Surrogate-model predictions

* Fm-3m TiN(100) on R-3m RbLuSe2(0001): ML-estimated r²SCAN+rVV10 (remark: this method failed a lab check: work of separation) work of separation (WoS) 0.2 J m-2
* I4/mcm Hf2Si(001) on P63/mmc Nb2AlC(0001): ML-estimated r²SCAN+rVV10 work of separation (WoS) 4.3 J m-2